Compound, Symmetry, Theory, Below-gap reflectance
Li3VO4·8H2O, #1, ML-r²SCAN, 0.0502
MgB2C2, Cmce, ML-r²SCAN, 0.244